Machine-learning estimates, not calculations

Q: What does ML-r²SCAN+rVV10 give for face-centered cubic Pb (111) on top of monoclinic ZnSiO₃ (100) (remark: this method failed a lab check: work of separation)?
A: The interfacial work of separation is 0.97 J/m^2.

Task: estimate the ML-r²SCAN+rVV10 result for Cmcm ZrSi(001) on I4/mmm In(101).
Answer: interfacial work of separation 1.66 J/m^2

Task: estimate the ML-r²SCAN+rVV10 result for tetragonal Y₂Ge₂O₇ (001) on top of wolframite-type ZnWO₄ (010).
Answer: interfacial work of separation 1.2 J/m^2

Task: estimate the ML-r²SCAN+rVV10 result for hexagonal Cr₂AlC (0001) on top of orthorhombic LaInO₃ (110) (remark: this method failed a lab check: work of separation).
Answer: interfacial work of separation 2.95 J/m^2

Task: estimate the ML-r²SCAN+rVV10 result for monoclinic TaSb₂ (10-1) on top of orthorhombic Sr₂Si (100) (remark: this method failed a lab check: work of separation).
Answer: interfacial work of separation 1.4 J/m^2

Q: What does ML-r²SCAN+rVV10 give for hexagonal YCu₅ (0001) on top of trigonal TiTe₂ (0001)?
A: The interfacial work of separation is 1.47 J/m^2.

Q: What does ML-r²SCAN+rVV10 give for orthorhombic IrGe (011) on top of monoclinic AlNbO₄ (20-1) (remark: this method failed a lab check: work of separation)?
A: The interfacial work of separation is 0.58 J/m^2.

Task: estimate the ML-r²SCAN+rVV10 result for 3C-Ag (100) on top of tetragonal MnO₂ (100) (remark: this method failed a lab check: work of separation).
Answer: interfacial work of separation 1.36 J/m^2

Task: estimate the ML-r²SCAN+rVV10 result for cubic ZrN (100) on top of trigonal SiTe₂ (0001).
Answer: interfacial work of separation 1.68 J/m^2

Task: estimate the ML-r²SCAN+rVV10 result for tetragonal InBi (001) on top of tetragonal Mo₂B (001).
Answer: interfacial work of separation 2.36 J/m^2

Task: estimate the ML-r²SCAN+rVV10 result for P4/mmm FePt(001) on P4/mmm K2PdCl4(001) (remark: this method failed a lab check: work of separation).
Answer: interfacial work of separation 0.13 J/m^2

Q: What does ML-r²SCAN+rVV10 give for B2 PrHg (111) on top of B2 NdCd (111)?
A: The interfacial work of separation is 2.55 J/m^2.

Q: What does ML-r²SCAN+rVV10 give for P63/mmc Sc2O2S(0001) on Pbca PdSe2(001)?
A: The interfacial work of separation is 0.35 J/m^2.

Task: estimate the ML-r²SCAN+rVV10 result for the interface between Sr (111) and V-terminated SrVO₃ (001) (cubic perovskite type) (remark: this method has passed no lab check, and failed one on pairs that react).
Answer: interfacial work of separation 2.26 J/m^2

Q: What does ML-r²SCAN+rVV10 give for body-centered cubic Mo (111) on top of hexagonal Ru₇B₃ (0001)?
A: The interfacial work of separation is 5.64 J/m^2.

Q: What does ML-r²SCAN+rVV10 give for the interface between W (110) and BaO-terminated BaZrO₃ (001) (cubic perovskite type) (remark: this method failed a lab check: a work of adhesion's change between two substrates)?
A: The interfacial work of separation is 1.04 J/m^2.

Q: What does ML-r²SCAN+rVV10 give for Cmcm TaB(010) on Pc Ag2ZnSiS4(010) (remark: this method failed a lab check: work of separation)?
A: The interfacial work of separation is 2.49 J/m^2.

Q: What does ML-r²SCAN+rVV10 give for orthorhombic TiGe₂ (010) on top of hexagonal Nb₅N₆ (0001)?
A: The interfacial work of separation is 2.26 J/m^2.

Q: What does ML-r²SCAN+rVV10 give for body-centered cubic Ta (110) on top of β-Mn-type Mo₃Al₂C (100)?
A: The interfacial work of separation is 4.93 J/m^2.

Q: What does ML-r²SCAN+rVV10 give for Fm-3m ZrO2(110) on C2/c LiTa3O8(110)?
A: The interfacial work of separation is 2.03 J/m^2.

Task: estimate the ML-r²SCAN+rVV10 result for orthorhombic HfTe₅ (010) on top of H-phase Ti₂AlN (0001).
Answer: interfacial work of separation 2.2 J/m^2

Q: What does ML-r²SCAN+rVV10 give for Pm-3n Cr3Si(100) on P-3m1 TiSe2(0001)?
A: The interfacial work of separation is 1.85 J/m^2.

Q: What does ML-r²SCAN+rVV10 give for monoclinic ZrTe₃ (10-1) on top of orthorhombic YSi (001)?
A: The interfacial work of separation is 1.38 J/m^2.

Task: estimate the ML-r²SCAN+rVV10 result for layered hexagonal MgMoN₂ (0001) on top of cubic Li₂Te (110).
Answer: interfacial work of separation 0.96 J/m^2

Q: What does ML-r²SCAN+rVV10 give for hexagonal La (0001) on top of face-centered cubic Rh (111)?
A: The interfacial work of separation is 4.32 J/m^2.

Task: estimate the ML-r²SCAN+rVV10 result for hexagonal Ru (10-11) on top of cementite-type Cr₃C (001).
Answer: interfacial work of separation 6.14 J/m^2

Q: What does ML-r²SCAN+rVV10 give for hexagonal Sc₅Si₃ (0001) on top of hexagonal Ta₂AlC (0001)?
A: The interfacial work of separation is 4.04 J/m^2.

Q: What does ML-r²SCAN+rVV10 give for the interface between Cd (0001) and Si-terminated CoSi (111) (FeSi type) (remark: this method has passed no lab check, and failed one on pairs that react)?
A: The interfacial work of separation is 1.85 J/m^2.

Q: What does ML-r²SCAN+rVV10 give for hexagonal Ti (10-11) on top of antifluorite K₂S (110) (remark: this method failed a lab check: work of separation)?
A: The interfacial work of separation is 1.2 J/m^2.

Task: estimate the ML-r²SCAN+rVV10 result for face-centered cubic Rh (111) on top of cubic LaPd₃ (110).
Answer: interfacial work of separation 3.49 J/m^2

Q: What does ML-r²SCAN+rVV10 give for orthorhombic NiSi (001) on top of anti-K2NiF4-type Ca₄Bi₂O (001) (remark: this method failed a lab check: work of separation)?
A: The interfacial work of separation is 1.24 J/m^2.

Q: What does ML-r²SCAN+rVV10 give for Imm2 Cu2SnTe3(101) on P-3m1 Nd2O3(0001) (remark: this method failed a lab check: work of separation)?
A: The interfacial work of separation is 0.56 J/m^2.